Estimated by a model fitted to DFT

Task: estimate the ML-predicted HSE06 result for the nearest-neighbour configuration of a single Mn atom replacing Zr and a single As atom replacing Hf in HfZrO4 [Pc] (an ordered alloy).
Answer: association energy for As_Hf(+1) + Mn_Zr(-1) → As_Hf–Mn_Zr(0) 0.47 eV

Task: estimate the estimated HSE06 result for a nearest-neighbor pair of a vacant germanium site and gold replacing a germanium atom in zinc-blende SiGe (an ordered alloy).
Answer: binding energy for Au_Ge(-1) + v_Ge(0) → Au_Ge–v_Ge(-1) 1.34 eV

Task: estimate the ML-predicted HSE06 result for P on Hf's site next to interstitial Be in monoclinic HfO2 [P21/c].
Answer: energy lowering upon pairing, P_Hf(+1) + Be_i(+2) → P_Hf–Be_i(+3) 0.63 eV

Q: What does surrogate HSE06 give for a single Ga atom replacing Al paired with W on the Al sublattice at nearest-neighbour distance in θ-Al2O3?
A: The binding energy with the Fermi level at mid-gap is -0.07 eV.

Q: What does ML-HSE06 give for the nearest-neighbour pair of N on the C sublattice and Cl at a site normally held by C in 4H-SiC?
A: The neutral complex dissociation energy is 1.12 eV.

Task: estimate the estimated HSE06 result for the 1NN complex of one C atom in an interstitial position with substitutional Cd on the Ga site in hexagonal GaN.
Answer: energy gain upon Cd_Ga(-1) + C_i(+1) → Cd_Ga–C_i(0) 0.98 eV

Q: What does ML-HSE06 give for a nearest-neighbor pair of Re at a Ca site and Mg on the Ca site in fluorite CaF2?
A: The pair binding energy at total charge -1 is 0.35 eV.

Task: estimate the ML-estimated HSE06 result for Ca substituting for In next to Cu on the Ga sublattice in CuAu-I ordered InGaAs2 [P-4m2] (an ordered alloy).
Answer: fixed-charge binding energy for Ca_In(-1) + Cu_Ga(0) + h⁺ → Ca_In–Cu_Ga(0) 0.15 eV

Q: What does estimated HSE06 give for aluminum on the zirconium site next to sulfur at an oxygen site in monoclinic ZrO2 [P21/c]?
A: The binding energy (positive if they attract) (Al_Zr(-1) + S_O(+4) → Al_Zr–S_O(+3)) is 3.21 eV.

Task: estimate the ML-HSE06 result for the As_i-Na_i complex in zinc-blende AlAs.
Answer: binding energy (positive if they attract) (between neutral defects) 1.77 eV

Task: estimate the ML-predicted HSE06 result for the Mg_Ga-Sb_Ga pair in β-Ga2O3.
Answer: pair binding energy at total charge +1 0.91 eV

Q: What does estimated HSE06 give for the In_O-F_i complex in bixbyite In2O3?
A: The Fermi-level-dependent binding energy at mid-gap is 2.11 eV.

Q: What does ML-HSE06 give for the Li_i-Na_i pair in zinc-blende BAs?
A: The binding energy (positive if they attract) (Fermi level at the valence band's top) is -0.26 eV.

Q: What does ML-estimated HSE06 give for calcium on the tin site next to a carbon interstitial in rutile SnO2?
A: The pair binding energy for a Fermi level at the valence band's top is 2.18 eV.

Task: estimate the surrogate HSE06 result for Zn on Si's site next to interstitial K in silicon.
Answer: binding energy of the +1 complex 0.51 eV

Task: estimate the ML-estimated HSE06 result for Zr substituting for Ti with one Cu atom in an interstitial position as its nearest neighbour in anatase TiO2.
Answer: pair binding energy for a Fermi level at the conduction band's bottom -0.04 eV

Task: estimate the ML-predicted HSE06 result for a nearest-neighbor pair of Sn in place of one Ga atom and Li substituting for In in crystalline InGaZnO4, with Ga and Zn ordered in rows.
Answer: defect-pair binding energy for Li_In(-2) + Sn_Ga(+1) → Li_In–Sn_Ga(-1) 0.73 eV

Task: estimate the ML-predicted HSE06 result for a complex of F replacing an O atom and Sr replacing a Si atom in orthorhombic Si2N2O.
Answer: complex binding energy, F_O(+1) + Sr_Si(-1) → F_O–Sr_Si(0) 2.61 eV

Task: estimate the surrogate HSE06 result for a nearest-neighbor pair of a N interstitial and substitutional Ba on the Ge sublattice in alpha-Ge.
Answer: equilibrium binding energy at the conduction band's bottom 0.89 eV

Q: What does surrogate HSE06 give for the C-on-Hf substitution with Y substituting for Hf as its nearest neighbour in hafnon, HfSiO4?
A: The energy released by the reaction C_Hf(+1) + Y_Hf(-1) → C_Hf–Y_Hf(0) is 0.74 eV.

Task: estimate the surrogate HSE06 result for the V_N-Cu_i complex in bulk hexagonal BN.
Answer: binding energy (Fermi level at the valence band's top) -0.59 eV

Q: What does ML-predicted HSE06 give for Na on the Zn sublattice as a nearest neighbour of one Mg atom in place of a host Zn atom in zinc-blende ZnS [F-43m]?
A: The binding energy (positive if they attract) (between neutral defects) is 0.09 eV.

Task: estimate the ML-HSE06 result for a nearest-neighbor pair of an extra, interstitial fluorine atom and a Be_C substitution in cubic diamond (C).
Answer: binding energy (positive if they attract) (Be_C(+1) + F_i(-1) → Be_C–F_i(0)) 3.48 eV

Q: What does ML-HSE06 give for a complex of O on the As site and a Be_i interstitial in zinc-blende GaAs [F-43m]?
A: The binding energy (positive if they attract) (between neutral defects) is 1.74 eV.

Q: What does ML-predicted HSE06 give for a complex of Li at a Si site and a H atom at an interstitial site in α-quartz SiO2?
A: The binding energy of the pair in charge state 0 is 3.07 eV.

Q: What does ML-HSE06 give for the Na_i defect in the first coordination shell of As at a site normally held by S in tungstenite (WS2) [P63/mmc]?
A: The binding energy (positive if they attract) (As_S(-1) + Na_i(+1) → As_S–Na_i(0)) is 0.55 eV.

Task: estimate the ML-estimated HSE06 result for Sc on Si's site next to a vacancy of N in β-Si3N4.
Answer: binding energy evaluated at the conduction band's bottom -0.24 eV

Task: estimate the surrogate HSE06 result for Ag occupying one In site directly beside an extra C atom between lattice sites in zinc-blende InP [F-43m].
Answer: energy lowering upon pairing, Ag_In(-1) + C_i(+1) → Ag_In–C_i(0) 1.85 eV

Task: estimate the surrogate HSE06 result for a complex of an extra Ni atom between lattice sites and substitutional Fe on the Al site at nearest-neighbour separation in wurtzite AlN.
Answer: binding energy of the complex formed via Fe_Al(0) + Ni_i(+2) → Fe_Al–Ni_i(+2) 0.21 eV